All values below are estimates from a machine-learned model of what the named method would give, not calculations or measurements. Some random noise has been added.

In this work, the total vacancy-dopant binding energy for a vacancy with one Sn and two Ge on neighbouring lattice sites in Si-I (remark: all defects neutral) at the ML-estimated HSE06 level is 2.4 eV.
For a system consisting of an interface holding Al impurities at 7.3e14 cm⁻² between Sn(100) and rock salt-type NbC(001) (remark: not checked against measurements), the ML-estimated r2SCAN interfacial work of separation is about 1.14 J m⁻².
As for the (Re<sub>Ga</sub> + Al<sub>i</sub>) complex in alpha-GaN, the pairing energy (neutral pair from neutral constituents, isolated defects minus complex) with ML-estimated HSE06 comes out at 0.52 eV.
For a single Sn atom replacing Si sitting between the VNi3 film and the Si(110) surface (remark: an idealized interface), the interface segregation energy (referenced to the dopant inside the semiconductor, negative if the best interface site attracts it) at the ML-estimated r2SCAN level of theory is about -0.1 eV.
